Output of a DFT surrogate for possibly hypothetical materials (not calculations):

With ML-r²SCAN, we obtain for the (100) surface of VCo9Al2 [P4/mmm] a workfunction of 4.6 eV.
Calculations on amorphous Mg52Zr36Ti12 oxide with ML-r²SCAN (remark: a learned potential made the glass) yield a DC dielectric constant of 18.
With ML-r2SCAN+rVV10, we obtain for copper dissolved at low concentration in As [R-3m] a heat of solution ΔH_sol from the pure element of 0.9 eV.
With ML-r²SCAN, we obtain for (HfO2)0.503(ZrO2)0.38(Y2O3)0.117 glass (remark: a learned potential made the glass) a DC dielectric constant of 21.